Ca2 Mg1 Se3 [Immm], Ca vacancy diffusion, ion charge: 1, path: the easiest by ML-r2SCAN on a learned potential's paths → barrier height for migration 1.29 eV
Ge4 Li8 O3 Te9 [C2] by ML-r2SCAN+rVV10 → effective mass of a hole (m*_h) 0.81 mₑ
Au5 Zr6 [Immm], (0 1 1) facet by ML-r²SCAN → surface energy σ 1.57 J m-2
PtGe contact on α-Ga2O3(11-20) by ML-r²SCAN → energy per unit interface area 1.46 J m-2
InGaSb (In content 50%)–GaN heterointerface on In0.1875Ga0.8125Sb(001) by ML-HSE06+SOC (remark: this method failed a lab check) → valence band lineup (In0.5Ga0.5Sb measured from GaN) 0.97 eV
Na1 O2 Pr1 [P21/c], (1 0 -1) facet, from the bulk band edges by ML-HSE06 (remark: 4f levels left out) → VBM depth below vacuum 5.00 eV
Ba0.5Pb0.5SnO3/KNbO3 on SrHfO3(001) by an ML model of a dielectric-dependent hybrid+SOC (remark: this method failed a lab check) → valence band lineup (Ba0.5Pb0.5SnO3 measured from KNbO3) -0.23 eV
largely disordered Au3Pb/a-HfSiO4 gate stack, with 7 O/nm² at the interface by ML-r²SCAN (remark: a learned potential made the glass; this method failed a lab check) → effective work function 5.83 eV
As4 Be2 Si1 Sn1 [I-42m], (0 0 1) facet by ML-r2SCAN+rVV10 → VBM depth below vacuum 5.07 eV
Ag1 Co7 Ir1 Pd2 Ti1 [Pm] by ML-r²SCAN → estimated E_g 0.00 eV
SrPd3Sn [Imma], (100) surface by ML-r²SCAN → E_vac − E_F 3.76 eV
Ho1 O4 Ta1 [Pbcn], Ta_i by ML-HSE06 (remark: further charges may be stable; 4f levels left out) → trap level E_t − E_v (−/0) 4.78 eV
ScPd3 contact on Ga2AsP(110) by ML-r2SCAN with HSE06 band edges (remark: this method failed a lab check) → Φ_Bn 1.02 eV
Bi1 Br1 F2 In2 O3 [P-1], (1 0 1) facet, from the bulk band edges by ML-HSE06 → VBM depth below vacuum 7.48 eV
Sc3ZrN3 [I-43m] by ML-r2SCAN, from the Fermi surface → average unscreened plasma frequency 2.04 eV
Ag1 Ga1 Pt1 Rh1 [F-43m] by ML-r²SCAN → plasma frequency 5.48 eV
Co2 O7 V2 [P21/c] by ML-r2SCAN+U (remark: without LO-TO splitting) → highest optical phonon frequency at Γ 970 cm⁻¹
Sn2Au6Al [Fm-3m] by ML-r²SCAN → ΔE_f -0.08 eV atom⁻¹
amorphous La/Sr-doped SiO2 (15 cation % La and 2 cation % Sr) by ML-r²SCAN (remark: a learned potential made the glass) → estimated electronic gap counting tail states 4.52 eV
Al3 Ga2 Pd1 [P63/mmc], (0001) facet by ML-r²SCAN → E_vac − E_F 4.28 eV
Pm-3m BaZrO3(110) on P6322 SrTa4O11(11-20) by ML-r2SCAN+rVV10 (remark: this method failed a lab check) → interfacial work of separation 1.85 J m-2
Al2 Au3 P1 Zr2 [P3m1] by ML-r²SCAN → ΔE_f -0.71 eV atom⁻¹
Y3CuIn5 [P-62m] by ML-r²SCAN → electron-phonon resistivity at 300 K 34.4 μΩ·cm
orthorhombic KAs(010) with a cubic Ir(110) overlayer by ML-r2SCAN+rVV10 (remark: this method failed a lab check) → interfacial work of separation 2.03 J m-2